Machine-learning estimates, not calculations

Formula	Functional	Remark	Interfacial work of separation [J/m^2]
cubic YZn(100) on top of NaCl-type NdTe(100)	surrogate r2SCAN+rVV10	-	1.45
cubic GaP(110) on top of hexagonal PbI2(0001) [4H polytype]	surrogate r2SCAN+rVV10	-	0.19
cubic SrHg(100) on top of monoclinic Cu6Sn5(001)	surrogate r2SCAN+rVV10	-	1.75
orthorhombic Ti3B4(001) on top of hexagonal InGaO3(10-10)	surrogate r2SCAN+rVV10	this method failed a lab check: work of separation	2.27
body-centered cubic Mo(110) on top of tetragonal ZnSnP2(110)	surrogate r2SCAN+rVV10	this method failed a lab check: work of separation	3.04
P63/mmc Zr(10-11) on I41/amd YSi2(103)	surrogate r2SCAN+rVV10	-	3.14
cubic RuAl(111) on top of tetragonal FePt(100)	surrogate r2SCAN+rVV10	-	5.23
B1 LiF(100) on top of tetragonal MgH2(100)	surrogate r2SCAN+rVV10	-	0.3